{"formula": "Tm3V", "sg": "Pnma", "xc": "ML-r²SCAN", "electrical resistivity at 300 K [uOhm cm]": 179}
{"formula": "a-In20Ge21Te55S4", "xc": "ML-r²SCAN+rVV10", "remark": "a learned potential made the glass", "ρ [g/cm^3]": 5.55}
{"formula": "monoclinic Ca3Si2Ge2As6Se20", "sg": "C2, #5", "xc": "ML-r²SCAN", "optical dielectric constant": 7.40}
{"formula": "tetragonal In7Y", "sg": "P4/mmm, #123", "xc": "ML-r²SCAN", "ħω_p (r²SCAN) [eV]": 6.00}
{"formula": "interface between SrVO3 and α-Ga2O3(11-20)", "xc": "ML-r²SCAN with HSE06 band edges", "remark": "this method failed a lab check", "Ec − EF at the interface [eV]": 0.91}
{"formula": "In0.75Ga0.25As/AlAs0.625Sb0.375 on GaAs0.625Sb0.375(110)", "xc": "ML-HSE06+SOC", "remark": "this method failed a lab check", "valence band offset (first layer relative to the second layer) [eV]": 0.21}
{"formula": "monoclinic Sr2Cs3AtO6", "sg": "C2/m, #12", "xc": "ML-r²SCAN", "valence-band hole effective mass [m_e]": 2.99}
{"formula": "a-TaYO4 on a GaN substrate", "xc": "ML-r²SCAN with hybrid band edges", "remark": "a learned potential made the glass; this method failed a lab check", "conduction band offset (barrier for electrons) [eV]": 1.57}
{"formula": "triclinic C12H11Cl3OSe", "sg": "P-1, #2", "xc": "ML-r²SCAN+rVV10", "CBM effective mass [m_e]": 4.6}
{"formula": "Ba3SbN", "sg": "P63/mmc", "case": "interstitial H", "xc": "ML-DD-RSH-CAM", "remark": "further charges may be stable", "(+/0) thermodynamic transition level above the valence band edge [eV]": 1.40}
{"formula": "fcc copper", "case": "single tin impurity atom", "xc": "ML-r²SCAN", "solution energy relative to the elemental solute [eV]": 0.53}
{"formula": "orthorhombic Ba2YC2O6F3", "sg": "Pbcn, #60", "case": "O-site N (NO)", "xc": "ML-HSE", "remark": "further charges may be stable", "(+/0) thermodynamic transition level above the valence band edge [eV]": 1.14}
{"formula": "La3HfBi5", "sg": "P63/mcm", "xc": "ML-r²SCAN+rVV10", "bulk modulus K [GPa]": 61}
{"formula": "rhombohedral InGeTe3", "sg": "R-3, #148", "case": "Te-site P (PTe), in the growth that favours it most", "xc": "ML-r²SCAN+rVV10 with HSE06 band edges", "remark": "further charges may be stable", "formation energy with the Fermi level at midgap [eV]": 1.02}
{"formula": "triclinic TaRhGeS5", "sg": "P-1, #2", "xc": "ML-r²SCAN+rVV10", "CBM effective mass [m_e]": 0.64}
{"formula": "triclinic Sn2Ti4SrK2O12", "sg": "P-1, #2", "xc": "ML-r²SCAN+rVV10", "formation energy from the elements [eV atom⁻¹]": -2.84}
{"formula": "triclinic C6H14N4S2", "sg": "P-1, #2", "xc": "ML-r²SCAN", "CBM effective mass [m_e]": 3.5}
{"formula": "LiNbO2(0001) (P6_3/mmc) contacted by TaP(001) (I4_1md)", "xc": "ML-r²SCAN+rVV10 with HSE06 band edges", "remark": "this method failed a lab check", "Ec − EF at the interface [eV]": 2.01}
{"formula": "tetragonal Ba3GeS5", "sg": "P4/ncc, #130", "xc": "ML-r²SCAN+rVV10", "predicted VBM–CBM gap [eV]": 2.48}
{"formula": "Zn4Sb2O9", "sg": "P21/c", "case": "O vacancy", "xc": "ML-HSE", "remark": "further charges may be stable", "(0/−) thermodynamic transition level above the valence band edge [eV]": 3.20}
{"formula": "cubic NbGaBa2O6", "sg": "Fm-3m, #225", "case": "Nb-site W (WNb)", "xc": "ML-r²SCAN with HSE06 band edges", "remark": "further charges may be stable", "(+/0) thermodynamic transition level above the valence band edge [eV]": 3.82}
{"formula": "interface between Cr3Ga and AlAs(001)", "xc": "ML-r²SCAN", "interface energy E_int [J/m2]": 1.76}
{"formula": "tetragonal BaLi4Te3", "sg": "P4/mmm, #123", "case": "Ba vacancy (VBa), in the growth that favours it most", "xc": "ML-r²SCAN with HSE06 band edges", "remark": "further charges may be stable", "formation energy with the Fermi level at midgap [eV]": 0.63}
{"formula": "RuAl on β-Ga2O3(001)", "xc": "ML-r²SCAN", "interface energy E_int [J/m2]": -0.01}